## In(001)/LaGaO3(100)
ML-r²SCAN+rVV10 with HSE06 band edges results
remark: this method failed a lab check
n-type Schottky barrier: 1.57 eV

## RuO2(100)/c-BN(100)
ML-r²SCAN+rVV10 with HSE06 band edges results
remark: this method failed a lab check
n-type Schottky barrier: 4.40 eV

## HfRu(110)/ScPtSb(110)
ML-r²SCAN+rVV10 with HSE06 band edges results
remark: this method failed a lab check
n-type Schottky barrier: 0.78 eV

## YGa2(0001)/PbCl2(100)
ML-r²SCAN+rVV10 with HSE06 band edges results
remark: this method failed a lab check
n-type Schottky barrier: 1.07 eV

## ZrW2(111)/CaPtF6(01-12)
ML-r²SCAN+rVV10 with HSE06 band edges results
remark: this method failed a lab check
n-type Schottky barrier: 1.34 eV

## V2B3(111)/Sm2O2Se(01-11)
ML-r²SCAN+rVV10 with HSE06 band edges results
remark: this method failed a lab check; 4f levels left out
n-type Schottky barrier: 1.15 eV

## Fm-3m TaC(100) on 4H SiC(0001)A, fit 2
ML-r²SCAN+rVV10 with HSE06 band edges results
remark: this method failed a lab check
n-type Schottky barrier: 1.58 eV

## YPd3(111)/RbO(011)
ML-r²SCAN+rVV10 with HSE06 band edges results
remark: this method failed a lab check
n-type Schottky barrier: 2.39 eV

## ThNi2(0001)/AgInSe2(110)
ML-r²SCAN+rVV10 with HSE06 band edges results
remark: this method failed a lab check
n-type Schottky barrier: -0.32 eV

## I4/mcm Fe2B(101) on Cmcm InBr(010)
ML-r²SCAN+rVV10 with HSE06 band edges results
remark: this method failed a lab check
n-type Schottky barrier: 0.53 eV

## Pm-3n V3Ge(111) on R-3 CrGeTe3(0001)
ML-r²SCAN+rVV10 with HSE06 band edges results
remark: this method failed a lab check
n-type Schottky barrier: 0.37 eV

## YAg(110)/LaN(100)
ML-r²SCAN+rVV10 with HSE06 band edges results
remark: this method failed a lab check
n-type Schottky barrier: -0.56 eV